# Surrogate-model predictions

Calculations on amorphous Si59Mg41 oxynitride with 50% N with ML-r2SCAN+rVV10 (remark: a learned potential made the glass) yield an elastic modulus of 154 GPa.

With ML-DFT (r2SCAN), we obtain for C5 Pt3 W9 Zn2 (Pnma, no. 62) a predicted bandgap of 0.0 eV.

Calculations on PbY4Ti3O14 (R-3m) with ML-DFT (r2SCAN) yield a hole effective mass m$_{h}$* of 1.7 m0.

Calculations on amorphous Ge$_{41}$As$_{22}$Te$_{19}$Se$_{18}$ with an ML model of a learned potential yield a dens. of 4.9 g/cm3.

With ML-r2SCAN+rVV10 with HSE06 band edges, we obtain for an Al-for-Be substitution in Be1 Hg2 Te3 (Cmc2$_{1}$, no. 36) (remark: further charges may be stable) a (−1/0) acceptor level above the valence band of 1.3 eV.

Calculations on the In$_{x}$Ga$_{1-x}$As (x = 0.5)/Hg$_{0.125}$Zn$_{0.125}$Mg$_{0.75}$S$_{0.6875}$Se$_{0.3125}$ heterojunction, strained to InAs (001) with ML-HSE06 with spin–orbit coupling (remark: this method failed a lab check) yield a band offset VBM(In$_{0.5}$Ga$_{0.5}$As) − VBM(Hg$_{0.125}$Zn$_{0.125}$Mg$_{0.75}$S$_{0.6875}$Se$_{0.3125}$) of 1.4 eV.

Calculations on Be4 C5 N10 Zn1 (C2, no. 5) with ML-hybrid DFT (HSE06) yield a predicted bandgap of 4.3 eV.

Calculations on Ir on AlAs(001) with ML-DFT (r2SCAN) yield an interfacial energy of 0.7 J m-2.

Calculations on a dilute Zr solute in Sb (R-3m) with ML-r2SCAN+rVV10 yield a solution enthalpy referenced to the pure solute element of 0.3 eV.

Calculations on a Sn-for-As substitution in Al3 As4 Sc1 (P$\bar{4}$3m, no. 215) (defect formation energy minimized over growth conditions) with ML-r2SCAN with HSE06 band edges (remark: further charges may be stable) yield a formation energy with the Fermi level at midgap of 1.5 eV.

Calculations on Cd3 Se1 Te2 (Cc, no. 9) with ML-hybrid DFT (HSE06) yield an ε$_{inf}$ of 6.8.

With ML-HSE06 with spin–orbit coupling, we obtain for the Al$_{0.625}$Ga$_{0.375}$As$_{0.9375}$P$_{0.0625}$/In$_{0.625}$Al$_{0.1875}$Ga$_{0.1875}$As heterojunction, strained to AlP (001) (remark: this method failed a lab check) a band offset VBM(Al$_{0.625}$Ga$_{0.375}$As$_{0.9375}$P$_{0.0625}$) − VBM(In$_{0.625}$Al$_{0.1875}$Ga$_{0.1875}$As) of -0.5 eV.

Calculations on amorphous 29.9La$_{2}$O$_{3}$·50.7SiO$_{2}$·19.4Sc$_{2}$O$_{3}$ with ML-hybrid DFT (HSE06) (remark: a learned potential made the glass) yield a predicted gap with tail states of 5.6 eV.

Calculations on Br4 Co1 Cu2 (Pna2$_{1}$, no. 33) with ML-r2SCAN+U+rVV10 and HSE06 yield an ε$_{inf}$ of 4.1.

With ML-DFT (r2SCAN), we obtain for beryllium hydroxide (P2$_{1}$2$_{1}$2$_{1}$, no. 19) a conduction-band effective mass of 0.5 m0.

With ML-DFT (r2SCAN), we obtain for ZrSc4VSi8 (P4/mmm) an E$_{form}$ of -0.6 eV per atom.

With ML-r2SCAN+rVV10, we obtain for GaTe (2L) (remark: this method failed a lab check) a work of separation of 0.23 J m-2.

Calculations on a Si-for-Al substitution in Al2 C1 N1 (R$\bar{3}$m, no. 166) with an ML model of the study of a defect (r2SCAN, against HSE06's band edges) (remark: further charges may be stable) yield a defect formation energy for a midgap Fermi level, minimized over the allowed atomic chemical potentials of 0.4 eV.

With ML-r2SCAN+rVV10 with HSE06 band edges, we obtain for the Sn(100)/single-layer ZrS$_{2}$ contact (remark: this method failed a lab check) an n-type barrier height of 0.3 eV.

With ML-DFT (r2SCAN), we obtain for BaLaN4 (C2) a predicted bandgap of 0.0 eV.

With an ML model of the study of a defect (r2SCAN, against HSE06's band edges), we obtain for interstitial H in boron arsenide (P6$_{3}$mc, no. 186) (remark: further charges may be stable) a defect formation energy for a midgap Fermi level, minimized over the allowed atomic chemical potentials of 2.8 eV.

Calculations on amorphous Sn43Al23In18Zn16 oxide with ML-DFT (r2SCAN) (remark: a learned potential made the glass) yield a dielectric constant κ (static) of 14.

Calculations on a Br-for-O substitution in RbOH·H$_{2}$O (Cmc2$_{1}$, no. 36) with ML-hybrid DFT (HSE06) (remark: further charges may be stable) yield a (0/+1) donor level above the valence band of 4.5 eV.

With ML-r2SCAN with HSE06 band edges, we obtain for Bi on Ge's site in Ge7Si25 (P1) (remark: further charges may be stable) a (0/+1) donor level above the valence band of 0.9 eV.